{"compound": "La5Cd3Sb", "space_group": "P63/mcm", "method": "ML-r2SCAN", "reflectance (550 nm) [%]": 55.5}